# A fitted model's guesses for known or invented materials

| crystal | symmetry | system | functional | c-axis lattice thermal conductivity [W/(m K)] |
|---|---|---|---|---|
| cesium manganese sulfide (Cs$_2$Mn$_3$S$_4$) | #13 | at 300 K | ML-r2SCAN | 1.48 |